Surrogate-model predictions

Q: What does ML-estimated HSE06 give for the complex formed by a Te dopant on an O site and a Zr dopant on a Hf site in o-hafnium oxide (space group No. 29) (remark: shallow levels aren't counted)?
A: The transition level above valence band (+4/+2) is 1.22 eV.